formula; space group; case; functional; remark; result
Cu1 Mn1 Se3; Pmn21; -; ML-r2SCAN+rVV10; -; magnetisation μ0M 0.335 T
O16 Sr2 Zr7; R-3; evaluated at temperature T = 300 K; ML-r²SCAN; -; median mean free path Λ of thermal energy carriers 43 nm
NaMg2GaH8; P1; -; ML-r²SCAN; -; electronic band gap at the r2SCAN level without SOC 4.25 eV
Ca3 La2 N4; Pnnm; -; ML-r²SCAN; -; ρ_calc 4.44 g cm⁻³
Br4 Li1 Y1; P2/m; -; ML-r2SCAN+SOC; -; magnitude of the conduction-band spin splitting 0.0 meV
C4H10CaS2O4; C2/m; -; ML-r2SCAN+rVV10; -; 44 component of the elastic stiffness tensor in Voigt notation 7.9 GPa
In5 Ni1 Yb1; P4/n; -; ML-r²SCAN; -; interband part of Im ε(ω) at a photon energy of 5 eV 5.00
Cu3 Te4 V1; P-43m; point defect Mo(V); ML-r2SCAN+rVV10 with HSE06 band edges; further charges may be stable; donor ionization energy (0/+1) 0.36 eV
In0.125Al0.875N/In0.125Al0.625Ga0.25N on ZnO(0001); -; -; ML-HSE06+SOC; -; predicted band gap Eg of the first layer 4.15 eV
amorphous 40.8Al2O3·52.1SiO2·7TiO2; -; -; ML-r2SCAN with HSE06's shift; "a learned potential made the glass; this method failed a lab check"; refractive index n at λ = 633 nm 1.627
Zr8FeGe3Bi8Pd4; Pca21; -; ML-r²SCAN; -; θ_Debye 262 K
Ge1 Ni4 Pb1; Pmn21; -; ML-r²SCAN; -; atomic volume 13.6 A^3/atom